Estimated by a model fitted to DFT

ML-estimated HSE06 gives Ba on Hf's site next to La on Hf's site in monoclinic HfO2 a pair binding energy (Ba_Hf(-2) + La_Hf(-1) → Ba_Hf–La_Hf(-3)) of -0.08 eV.
ML-predicted HSE06 gives interstitial H beside a Ge atom occupying a Si site in 4H-SiC in P63mc a fixed-charge binding energy (q = -1) of -0.02 eV.